These calculated values have been blurred a little, so none is exact

[approximate HSE] 4H-silicon carbide, complex formed by Si-site Al and Si-site Ti (Al_Si–Ti_Si): E_bind (> 0 is attractive) for (Al_Si–Ti_Si)[−1] from Al_Si[−1] + Ti_Si[0] = -0.09 eV
[approximate HSE] ferroelectric orthorhombic hafnium oxide, complex formed by O-site N and Hf-site Ta (N_O–Ta_Hf): (+4/+3) CTL above the VBM = 1.33 eV
[approximate HSE] β-gallium oxide (C2/m, no. 12), complex formed by Ga-site Ca and interstitial Ga (Ca_Ga–Ga_i): (+2/0) CTL above the VBM = 4.18 eV
[approximate HSE] corundum alumina, V_O-mediated N_O diffusion, q = -1 (remark: At the highest saddle the closed shell isn't the lowest electronic state): 3D migration barrier = 5.68 eV